Properties predicted by machine learning for real and hypothetical materials:

We ran ML-DFT-r2SCAN on the CrFe8Sb3Pd32(10-10) surface [P6_3/mmc] and found that its E_vac − EF is 4.73 eV.
We ran ML-DFT-r2SCAN on ZnNi2La [Pmmn] and found that its formation energy from the elements is -0.33 eV/atom.
We ran ML-DFT-HSE06 on a silicon-for-vanadium substitution in VLaO4 [I4_1/a] (remark: further charges may be stable) and found that its ε(0/-1) − Ev is 1.00 eV.
We ran ML-DFT-r2SCAN on Co2Zr3 [C2/m] (remark: without LO-TO splitting) and found that its highest optical phonon frequency at Γ is 231 1/cm.
We ran an ML model of the study of a defect (r²SCAN, against HSE06's band edges) on Pb on Bi's site in Bi12SnO20 [I23] (remark: further charges may be stable) and found that its ΔHf of the defect at EF = E_VBM + Eg/2 in its most favorable growth limit is 0.31 eV.
We ran ML-DFT-PBEsol on Co16SiGe [I4/mmm] and found that its elastic shear modulus is 102 GPa.
We ran ML-r²SCAN+rVV10 on melt-quenched amorphous La0.89Hf0.11O1.55 (remark: a learned potential made the glass) and found that its formation energy E_f is -3.69 eV/atom.
When melt-quenched amorphous Sn0.53Ti0.47O2 is calculated with ML-r²SCAN+rVV10 (remark: a learned potential made the glass), the density is 5.43 g/cc.
We ran ML-DFT-r2SCAN on LuTaO4 [C2/c] and found that its bulk modulus K is 171 GPa.
We ran ML-DFT-r2SCAN on RuGa/Si(111) and found that its interfacial energy per unit area (γ_int) is -0.05 J m-2.
We ran ML-DFT-r2SCAN on Hf8Te4OP3 [R-3m] and found that its estimated energy gap is 0.00 eV.
We ran an ML model of a dielectric-dependent hybrid + spin-orbit coupling on the β-AlGaO3/β-Al1.5In0.25Ga0.25O3 interface grown on β-AlGaO3(−201) (remark: this method failed a lab check) and found that its band offset VBM(β-AlGaO3) − VBM(β-Al1.5In0.25Ga0.25O3) is -0.10 eV.
We ran ML-DFT-r2SCAN on the (0001) surface of Mg15VFeRu8Pt7 [R3m] and found that its γ_surf is 1.59 J m-2.
We ran ML-r²SCAN with HSE06's shift on melt-quenched amorphous Hf0.46Ta0.27Nb0.27O2.27 (remark: a learned potential made the glass; this method failed a lab check) and found that its estimated Tauc gap is 4.42 eV.
We ran ML-DFT-r2SCAN on Zn3Be2MgTe6 [Pmn2_1] and found that its me* is 0.42 mₑ.
When NiAs/InGaAs2(001) is calculated with ML-DFT-r2SCAN, the interfacial energy per unit area (γ_int) is 0.92 J m-2.